Surrogate-model predictions

Q: What does ML-predicted r²SCAN+rVV10 give for hexagonal Pm (0001) covered by rhombohedral HgIn (011̄2)?
A: The W_sep is 2.16 J m⁻².

Task: estimate the ML-predicted r²SCAN+rVV10 result for tetragonal Cu₂CdSiTe₄ (001) covered by hexagonal Mg (0001) (remark: this method failed a lab check: work of separation).
Answer: W_sep 0.67 J m⁻²

Task: estimate the ML-predicted r²SCAN+rVV10 result for hexagonal BN (0001) covered by rhombohedral SrCN₂ (112̄0).
Answer: W_sep 0.37 J m⁻²

Task: estimate the ML-predicted r²SCAN+rVV10 result for monoclinic HgCdO₂ (111̄) covered by orthorhombic ScGe (010) (remark: this method failed a lab check: work of separation).
Answer: W_sep 2.61 J m⁻²

Q: What does ML-predicted r²SCAN+rVV10 give for cubic Ge (111) covered by orthorhombic La₃TaO₇ (110)?
A: The W_sep is 1.48 J m⁻².

Task: estimate the ML-predicted r²SCAN+rVV10 result for the Cu (001)/SrMoO₄ (001) (scheelite structure) interface (remark: this method failed a lab check: a work of adhesion's change between two substrates).
Answer: W_sep 0.69 J m⁻²

Task: estimate the ML-predicted r²SCAN+rVV10 result for hexagonal Tc (0001) covered by C15 NdMg₂ (111).
Answer: W_sep 3.11 J m⁻²

Q: What does ML-predicted r²SCAN+rVV10 give for P4/mmm NbRu(111) on Fm-3m VH2(111)?
A: The W_sep is 3.43 J m⁻².

Q: What does ML-predicted r²SCAN+rVV10 give for the Pb (111)/Li₂SiO₃ (100) (lithium metasilicate structure) interface (remark: this method failed a lab check: a work of adhesion's change between two substrates)?
A: The W_sep is 0.28 J m⁻².

Task: estimate the ML-predicted r²SCAN+rVV10 result for P63/mmc AlTi4N3(0001) on I-42m Zr3GeO8(001) (remark: this method failed a lab check: work of separation).
Answer: W_sep 4.24 J m⁻²

Task: estimate the ML-predicted r²SCAN+rVV10 result for cubic Na₂S (110) covered by cubic Ge (110).
Answer: W_sep 0.84 J m⁻²

Task: estimate the ML-predicted r²SCAN+rVV10 result for cubic PbSe (111) covered by hexagonal Hf₅Si₃ (101̄1) (remark: this method failed a lab check: work of separation).
Answer: W_sep 1.97 J m⁻²